Surrogate-model predictions

{"formula": "monoclinic TaAs2(20-1) on rhombohedral SrCN2(11-20)", "xc": "estimated r2SCAN+rVV10", "remark": "this method failed a lab check: work of separation", "work of separation [J/m2]": 0.8}
{"formula": "orthorhombic CuTe(001) on cubic RhSi(111)", "xc": "estimated r2SCAN+rVV10", "work of separation [J/m2]": 1.3}
{"formula": "Pm-3m LaPd3(110) on P63/mmc Sr(0001)", "xc": "estimated r2SCAN+rVV10", "work of separation [J/m2]": 2.3}
{"formula": "Im-3m Fe(110) on I41/amd ScVO4(100)", "xc": "estimated r2SCAN+rVV10", "remark": "this method failed a lab check: work of separation", "work of separation [J/m2]": 1.4}
{"formula": "Pm-3m SrHg(100) on F-43m ZnS(110)", "xc": "estimated r2SCAN+rVV10", "remark": "this method failed a lab check: work of separation", "work of separation [J/m2]": 1.2}
{"formula": "B20 PdGa(111) on cubic BAs(111)A", "xc": "estimated r2SCAN+rVV10", "remark": "this method failed a lab check: work of separation", "work of separation [J/m2]": 2.8}
{"formula": "film of CoAl(110) on C-terminated antiperovskite-type Ti3AlC(111)", "xc": "estimated r2SCAN+rVV10", "remark": "this method has passed no lab check, and failed one on pairs that react", "work of separation [J/m2]": 4.1}
{"formula": "orthorhombic FeAl3Si2(001) on tetragonal CuAu(101)", "xc": "estimated r2SCAN+rVV10", "work of separation [J/m2]": 2.9}
{"formula": "cubic MgAg(111) on tetragonal YB4(100)", "xc": "estimated r2SCAN+rVV10", "work of separation [J/m2]": 2.2}
{"formula": "rhombohedral NiCl2(0001) on tetragonal Pr2O2Te(101)", "xc": "estimated r2SCAN+rVV10", "work of separation [J/m2]": 0.3}
{"formula": "P212121 ZnO2H2(001) on Fm-3m ZrO2(110)", "xc": "estimated r2SCAN+rVV10", "work of separation [J/m2]": 1.7}
{"formula": "P21/m Nb2Se3(10-1) on F-43m GaSb(110)", "xc": "estimated r2SCAN+rVV10", "remark": "this method failed a lab check: work of separation", "work of separation [J/m2]": 0.3}
{"formula": "I41md NbP(001) on P-62m Pd2Si(10-10)", "xc": "estimated r2SCAN+rVV10", "work of separation [J/m2]": 4.4}
{"formula": "hexagonal Ta3AlC2(0001) on tetragonal TlAlF4(001)", "xc": "estimated r2SCAN+rVV10", "remark": "this method failed a lab check: work of separation", "work of separation [J/m2]": 0.6}
{"formula": "P42/n Nb3Si(100) on P-6m2 WC(10-10)", "xc": "estimated r2SCAN+rVV10", "work of separation [J/m2]": 4.2}
{"formula": "cubic Yb(111) on cubic HfN(100)", "xc": "estimated r2SCAN+rVV10", "work of separation [J/m2]": 1.6}
{"formula": "fcc Au(100) on orthorhombic antiperovskite Ba3GeO(010)", "xc": "estimated r2SCAN+rVV10", "remark": "this method failed a lab check: work of separation", "work of separation [J/m2]": 1.2}
{"formula": "WC-type MoP(0001) on hexagonal BN(0001)", "xc": "estimated r2SCAN+rVV10", "remark": "this method failed a lab check: work of separation", "work of separation [J/m2]": 0.9}
{"formula": "hexagonal Tc(0001) on perovskite GdScO3(110)", "xc": "estimated r2SCAN+rVV10", "remark": "this method failed a lab check: work of separation", "work of separation [J/m2]": 1.6}
{"formula": "cubic CdS(110) on X1-La2SiO5(10-1)", "xc": "estimated r2SCAN+rVV10", "work of separation [J/m2]": 0.8}
{"formula": "CsCl-type YbIn(110) on hexagonal Dy(10-11)", "xc": "estimated r2SCAN+rVV10", "work of separation [J/m2]": 1.9}
{"formula": "film of Ba(110) on C-terminated antiperovskite-type Ti3AlC(001)", "xc": "estimated r2SCAN+rVV10", "remark": "this method has passed no lab check, and failed one on pairs that react", "work of separation [J/m2]": 1.5}
{"formula": "trigonal Ta2C(10-10) on monoclinic CaGa4O7(100)", "xc": "estimated r2SCAN+rVV10", "remark": "this method failed a lab check: work of separation", "work of separation [J/m2]": 3.3}
{"formula": "film of Re(0001) on Ti-terminated 211 MAX-type Ti2SC(0001)", "xc": "estimated r2SCAN+rVV10", "remark": "this method has passed no lab check, and failed one on pairs that react", "work of separation [J/m2]": 5.1}